Estimates, from a fitted model

Each compound, then its ML-estimated hardness [GPa]
Ti<sub>2</sub>S<sub>3</sub> (Im-3m, No. 229): 5.1
La<sub>0.15</sub>Ho<sub>2.85</sub>NbO<sub>7</sub>: 8.8
Ru<sub>0.04</sub>Mn<sub>0.96</sub>: 6.3
Sr<sub>4</sub>Ir<sub>3</sub>O<sub>10</sub>: 8.2
LiDyGe: 4.23
Ni8Rh5: 1.39
Zr0.6Hf0.4S2 (P-3m1): 2.54
CaPt<sub>2</sub>Al<sub>8</sub>: 6.8
MoN<sub>0.7912</sub>P<sub>0.0688</sub>: 20.0
Nb<sub>0.9903</sub>W<sub>0.0097</sub>: 0.89
Ni0.495Fe0.495Zn0.08Se2: 3.38
Y<sub>5</sub>Si<sub>4</sub>: 5.5
Rh<sub>2</sub>Sn<sub>2</sub>S<sub>7</sub>: 3.91
HfMoTaTiVGe5 (Fm-3m): 7.6
K<sub>5</sub>Ga<sub>3</sub>F<sub>14</sub> (P4/mnc, No. 128): 1.17
Mn<sub>0.91</sub>Co<sub>0.09</sub>B: 18.0
Co3Ge5: 7.6
Rh<sub>0.06</sub>Ru<sub>0.94</sub>Te<sub>1.8</sub>: 6.0
PdZrS: 4.89
Y<sub>0.9</sub>Sc<sub>0.1</sub>N: 16.0
LaRhN<sub>3</sub>: 10.2
Dy<sub>5</sub>Mg<sub>5</sub>Sr<sub>12</sub>Fe<sub>4</sub>Si<sub>6</sub>: 2.98
HoLa2Si2 (I4/mmm): 3.93
Zr<sub>0.3</sub>Ta<sub>0.7</sub>B<sub>2</sub>: 24.8